Compound  Space group  Theory  K_0 [GPa]
TlInAgSe3S  R3m  ML-r²SCAN+rVV10  45.5
samarium molybdenum tin nitride (Sm2Mo2Sn2N)  C2/m  ML-DFT (r2SCAN)  107
HfZnAl intermetallic  Cmmm  ML-DFT (r2SCAN)  120
lanthanum palladium indium arsenide (La2Pd4InAs3)  P-4m2  ML-DFT (r2SCAN)  111
platinum aluminum selenide (Pt2AlSe4)  Fd-3m  ML-DFT (PBEsol)  96
SrMg4Pt  Pmma  ML-DFT (r2SCAN)  39.4
manganese cobalt aluminum silicide (Mn9Co8Al18Si)  C2/m  ML-DFT (r2SCAN)  127
HfGaB3Mo9Pt6  P4/mmm  ML-DFT (r2SCAN)  266
MoOs2Ir2 intermetallic  R-3m  ML-DFT (r2SCAN)  360
Co2TeO3  P212121  ML-r²SCAN+U  66
Pd3Re4Cd  Im-3  ML-DFT (r2SCAN)  242
rubidium lithium tantalum oxide (RbLi6TaO6)  R-3m  ML-DFT (r2SCAN)  98